Surrogate-model predictions

When C2/m TaSb2(10-1) on C2/c LiTa3O8(010) is calculated with surrogate r2SCAN+rVV10 (remark: this method failed a lab check: work of separation), the work of separation is 0.48 J m⁻².

We ran surrogate r2SCAN+rVV10 on Re(0001) on PbF2(111) (fluorite structure) (remark: this method failed a lab check: a work of adhesion's change between two substrates) and found that its work of separation is 0.93 J m⁻².